These notes report only estimates from a machine-learned model of what the named methods would give, not calculations or measurements. Some random noise has been added.

Note that the surrogate HSE06 interstitial trapping energy for the Bi2V cluster in Ge with an interstitial Hf atom attached (remark: all defects neutral) is 2.3 eV.
Surrogate HSE06 defect-defect binding energy for the nearest-neighbour pair of Li at a site normally held by Ge and the Cr interstitial in GeO2 (P3121) (remark: all defects neutral): 9.4 eV.
For the relaxed work of adhesion of HfO2(-111) (baddeleyite structure) coated with Pt(001), with S at an areal density of 13.0 nm^-2 at the boundary (remark: not checked against measurements), surrogate r2SCAN yields about 0.0 J/m2.
The value we adopt for the surrogate r2SCAN relaxed work of separation (impurity left on the energetically preferred surface) of Ta(110) on N-ended ε-Fe2N-type Ta2N(11-21) with 7.8 atoms of N per square nanometre between them (remark: not checked against measurements) is about 2.60 J/m2.
Turning to the Ta_i defect added to a vacant site bordered by three Sb in substitutional positions in Si (Fd-3m) (remark: all defects neutral), the surrogate HSE06 stepwise interstitial binding energy amounts to 2.24 eV.
The table lists the surrogate HSE06 binding energy (separated minus paired, all defects neutral) for an extra vanadium atom between lattice sites in the first coordination shell of Sn occupying one Hf site in hafnon, HfSiO4 as about 1.79 eV.
With surrogate r2SCAN, the relaxed adhesion energy (work per area to split the interface, minimized over which surface keeps the impurity) for rhenium diboride-type ReB2(11-20) coated with Ag(111), with Si impurities at 8.0e14 cm⁻² at the boundary (remark: not checked against measurements) is 1.2 J/m2.
Result for the Se monovacancy immediately neighbouring substitutional La on the Mo site in monolayer MoSe2, surrogate HSE06 level, pairing energy (isolated neutral defects minus neutral pair, positive if bound): about 2.3 eV.
We consider a complex of one vacancy and two Ga and two Se on adjoining lattice sites in Si (Fd-3m) (remark: all defects neutral), for which the surrogate HSE06 overall binding energy is about 8.04 eV.
In this work, the dopant segregation energy (best interface site relative to the semiconductor interior, negative if the interface is preferred) for the Mo_i defect at the ZrGe2/SiGe(110) interface (remark: an idealized interface) at the surrogate r2SCAN level is -1.6 eV.
If you need the binding energy (drop in energy from two distant neutral defects to one neutral pair) for Ge (Fd-3m) containing one Fe atom in an interstitial position and a substitutional Sr atom as nearest neighbours, surrogate HSE06 gives 1.80 eV.
Within surrogate HSE06, the neutral-pair binding energy (positive when the pair is more stable than its separate neutral parts) for C on the Mo sublattice next to Ba occupying one Mo site in monolayer MoS2 comes to 2.43 eV.
For a pair of adjacent defects in rock-salt MgO comprising Re occupying one Mg site and the Al_i defect, the association energy (energy released on pairing, with all species neutral) expected from surrogate HSE06 is 3.73 eV.
For a single O interstitial at the plane of contact between Sn and Si(110) (remark: an idealized interface), surrogate r2SCAN gives the best-site segregation energy (interface minus semiconductor interior) as about -0.2 eV.
For a system consisting of Au2Ga on Ge(001) with Si substituting for Ge at the interface (remark: an idealized interface), the surrogate r2SCAN bulk-to-interface segregation energy is about -0.14 eV.
For the pair dissociation energy (energy needed to split the neutral pair into isolated neutral defects) for Si with Au at an interstitial site sitting right next to a substitutional Sb atom, the surrogate HSE06 value is 0.7 eV.
The surrogate HSE06 prediction for the pair dissociation energy (energy needed to split the neutral pair into isolated neutral defects) of the Ag interstitial next to Mn occupying one Ge site in SiGe, ordered as zinc blende (the real alloy is random) is 2.0 eV.
